Surrogate-model predictions

[ML-HSE06] 4H-SiC, 1NN complex of the Au_C substitutional defect with P on the Si sublattice (remark: shallow levels aren't counted): transition level above valence band (0/-1) = 2 eV